These calculated values have been blurred a little, so none is exact

Crystal  Symmetry  Case  Theory  Remark  Result
C  Fd-3m  Al on C's site next to P on C's site  approximate HSE06  -  association energy (positive means attraction) for Al_C^{•} + P_C^{•} ⇌ (Al_C–P_C)^{••} -0.83 eV
diamond cubic Si  Fd-3m  S on Si's site next to interstitial O  approximate HSE06  -  association energy (positive means attraction) for S_Si^{×} + O_i^{×} ⇌ (S_Si–O_i)^{×} 0.73 eV
rhombohedral perovskite lanthanum aluminate  -  Mg–Ca complex (Mg_Al–Ca_La)  approximate HSE06  -  association energy (positive means attraction) for Fermi energy at the conduction band edge -0.03 eV
monoclinic hafnium oxide  P21/c, no. 14  Zr–Sr complex (Zr_Hf–Sr_Hf)  approximate HSE06  the host may rearrange around Sr_Hf–Zr_Hf(+1); the host may rearrange around Sr_Hf(+1)  association energy (positive means attraction) for Sr_Hf^{•} + Zr_Hf^{×} ⇌ (Sr_Hf–Zr_Hf)^{•} -0.45 eV
β-gallium oxide  -  O–Hf complex (O_i–Hf_Ga)  approximate HSE06  -  association energy (positive means attraction) for Fermi energy at mid-gap 0.09 eV
germanium  -  H–Si complex (H_i–Si_Ge)  approximate HSE06  -  association energy (positive means attraction) for neutral pair from neutral constituents 0.05 eV
2H-molybdenum disulfide  P63/mmc, no. 194  H–H complex (H_i–H_i)  approximate HSE06  -  association energy (positive means attraction) for Fermi energy at mid-gap 1.73 eV
sapphire (alumina)  -  Ti–C complex (Ti_Al–C_O)  approximate HSE06  -  association energy (positive means attraction) for C_O′ + Ti_Al^{×} ⇌ (C_O–Ti_Al)′ 2.08 eV
ordered Hf0.5Zr0.5O2  Pc, no. 7  Ta–Ga complex (Ta_Hf–Ga_Hf), compositionally ordered alloy  approximate HSE06  -  association energy (positive means attraction) for Fermi energy at mid-gap 0.49 eV
indium phosphide  -  Se–P complex (Se_P–P_In)  approximate HSE06  -  association energy (positive means attraction) for Fermi energy at the conduction band edge 0.6 eV
gallium arsenide  -  Zn–B complex (Zn_Ga–B_Ga)  approximate HSE06  -  association energy (positive means attraction) for Fermi energy at the conduction band edge -0.04 eV
low quartz (silica)  -  O–Zr complex (O_i–Zr_Si)  approximate HSE06  -  association energy (positive means attraction) for Zr_Si^{×} + O_i′ ⇌ (Zr_Si–O_i)′ 0.95 eV